According to ML-r2SCAN meta-GGA, RbNa3P4O12·4H2O (space group #44) has an average electron effective mass of 0.53 m₀.

At the ML-r²SCAN+rVV10 level, Ga2Te3 (gallium(III) telluride) (space group #109) shows an average electron effective mass of 0.49 m₀.

According to ML-r2SCAN meta-GGA, B2 Be2 F2 La1 Na1 O6 (space group #165) has an average electron effective mass of 11.1 m₀.

At the ML-r2SCAN meta-GGA level, C27H41NO8S (space group #1) shows an average electron effective mass of 14.7 m₀.

At the ML-r2SCAN meta-GGA level, Sr8P8O24·6H2O (space group #2) shows an average electron effective mass of 0.56 m₀.

According to ML-r²SCAN+rVV10, C4H10INO (space group #14) has an average electron effective mass of 2.47 m₀.

According to ML-r²SCAN+rVV10, the calcium lead sulfide Ca2Pb3S8 (space group #31) has an average electron effective mass of 0.41 m₀.

At the ML-r2SCAN meta-GGA level, KNa4Cl5 (space group R-3m) shows an average electron effective mass of 0.43 m₀.

At the ML-r²SCAN+rVV10 level, As1 H2 N1 (space group #18) shows an average electron effective mass of 0.59 m₀.

According to ML-r²SCAN+U, InGaCo4F14 (space group P1) has an average electron effective mass of 0.62 m₀.

According to ML-r2SCAN meta-GGA, Ag1 F2 La1 O1 (space group #63) has an average electron effective mass of 0.68 m₀.

According to ML-r2SCAN meta-GGA, the yttrium platinum niobium oxide YPtNbO6 (space group #149) has an average electron effective mass of 2.15 m₀.

According to ML-r2SCAN meta-GGA, RbCdF3 (rubidium cadmium fluoride) (space group #194) has an average electron effective mass of 0.51 m₀.

At the ML-r²SCAN, without spin-orbit coupling, over all directions level, the zinc cadmium sulfide Zn2Cd13S15 (space group #146) shows an average electron effective mass of 0.184 m₀.

At the ML-HSE06 with spin-orbit coupling where it matters level, Ca1 In2 O9 Te2 (space group #2) shows an average electron effective mass of 0.80 m₀.

According to ML-r²SCAN+rVV10, YScH2Br4 (space group P-6m2) has an average electron effective mass of 3.7 m₀.

According to ML-r²SCAN+rVV10, Pb4Zr3TiO12 (space group R-3) has an average electron effective mass of 2.63 m₀.

According to ML-r2SCAN meta-GGA, K2 O2 S1 Si1 (space group #12) has an average electron effective mass of 0.46 m₀.

According to ML-r²SCAN+rVV10, C12H19NO6 (space group #4) has an average electron effective mass of 9.7 m₀.

At the ML-r2SCAN meta-GGA level, F16 Ge1 Na1 Pa2 Tl1 (space group #149) shows an average electron effective mass of 48 m₀.

At the ML-r²SCAN+rVV10 level, Ba1 Cu1 F1 H4 Sr1 (space group #40) shows an average electron effective mass of 0.75 m₀.

According to ML-r²SCAN+rVV10, Rb2TcI2Cl4 (space group I4/mmm) has an average electron effective mass of 5.0 m₀.

At the ML-r²SCAN+U level, the silver cobalt fluoride AgCoF6 (space group #166) shows an average electron effective mass of 2.68 m₀.

At the ML-r²SCAN+rVV10 level, C10H17Cl5ORuS2 (space group #2) shows an average electron effective mass of 9.0 m₀.